Surrogate-model predictions

Crystal; Theory; Remark; W_sep [J/m^2]
YPd3(111) (Pm-3m) covered by PtAl(100) (P213); surrogate r²SCAN+rVV10; -; 3.04
film of Pd(111) on CoSi(001) (FeSi structure); surrogate r²SCAN+rVV10; this method has passed no lab check, and failed one on pairs that react; 3.81
YNiBi(110) (F-43m) covered by ZrS3(001) (P21/m); surrogate r²SCAN+rVV10; -; 1.05
Pm-3m CoGa(111) on Fdd2 PtF4(010); surrogate r²SCAN+rVV10; this method failed a lab check: work of separation; 3.06
PbF4(001) (I4/mmm) covered by AgCl(100) (Fm-3m); surrogate r²SCAN+rVV10; -; 0.59
MoGe2(001) (Pnma) covered by NbN(100) (Fm-3m); surrogate r²SCAN+rVV10; -; 2.37
CdSiAs2(110) (I-42d) covered by AgInS2(110) (I-42d); surrogate r²SCAN+rVV10; -; 1.27
TiB2(0001) (P6/mmm) covered by Ag(110) (Fm-3m); surrogate r²SCAN+rVV10; -; 3.29
TiS2(0001) (P-3m1) covered by Fe(110) (Im-3m); surrogate r²SCAN+rVV10; this method failed a lab check: work of separation; 2.03
Te(10-10) (P3121) covered by Bi2Te2S(0001) (R-3m); surrogate r²SCAN+rVV10; -; 0.23
SrHg(110) (Pm-3m) covered by PrPt2(110) (Fd-3m); surrogate r²SCAN+rVV10; -; 2.12
ZnSe(111)A (F-43m) covered by RuGa2(001) (Fddd); surrogate r²SCAN+rVV10; -; 1.05
LiF(100) (Fm-3m) covered by Cu2WS4(001) (I-42m); surrogate r²SCAN+rVV10; -; 0.2
NdSe2(10-2) (P21/c) covered by Zn2SnO4(100) (Imma) [spinel (110)]; surrogate r²SCAN+rVV10; -; 1.18
TmTl(111) (Pm-3m) covered by Cu3Sn(100) (Pmmn); surrogate r²SCAN+rVV10; -; 2.06
Gd2BiO2(103) (I4/mmm) covered by MoC(10-10) (P-6m2); surrogate r²SCAN+rVV10; -; 1.89
BaTe2(112) (I4/mcm) covered by HfO2(10-1) (P21/c); surrogate r²SCAN+rVV10; -; 1.05
BaMoO4(001) (I41/a) covered by CuAlO2(10-10) (P63/mmc); surrogate r²SCAN+rVV10; -; 0.65
Ni3S2(21-31) (R32) covered by MoSi2(101) (I4/mmm); surrogate r²SCAN+rVV10; -; 1.77
HgCdTe2(100) (P-4m2) [zincblende (110)] covered by In(110) (I4/mmm); surrogate r²SCAN+rVV10; this method failed a lab check: work of separation; 0.62
NbAs2(20-1) (C2/m) covered by ScPd3(100) (Pm-3m); surrogate r²SCAN+rVV10; -; 2.84
Na(110) (Im-3m) covered by TaN(10-11) (P-62m); surrogate r²SCAN+rVV10; -; 1.28
TaSb2(20-1) (C2/m) covered by Ag(100) (Fm-3m); surrogate r²SCAN+rVV10; -; 1.55
Ta2C(01-11) (P-3m1) covered by TmMg(100) (Pm-3m); surrogate r²SCAN+rVV10; -; 2.93
GdAlO3(110) (Pnma) covered by TmTl(110) (Pm-3m); surrogate r²SCAN+rVV10; this method failed a lab check: work of separation; 1.85
ZrAl3(001) (I4/mmm) covered by TaO2(100) (P42/mnm); surrogate r²SCAN+rVV10; -; 2.01
Pt2Ge3(100) (Pnma) covered by ThGe(100) (Fm-3m); surrogate r²SCAN+rVV10; -; 2.49
SrS2(001) (I4/mcm) covered by MoC(10-10) (P-6m2); surrogate r²SCAN+rVV10; this method failed a lab check: work of separation; 1.99
Fm-3m NiSi2(110) on P-3m1 Sb2Te(0001); surrogate r²SCAN+rVV10; -; 0.69
CaMg2N2(10-11) (P-3m1) covered by Bi2O2Se(112) (I4/mmm); surrogate r²SCAN+rVV10; -; 1.3
film of Sb(0001) on TiAl-ended Ti3AlC(001) (antiperovskite structure); surrogate r²SCAN+rVV10; this method has passed no lab check, and failed one on pairs that react; 1.27
YNiSb(110) (F-43m) covered by Cd(10-10) (P63/mmc); surrogate r²SCAN+rVV10; this method failed a lab check: work of separation; 1.61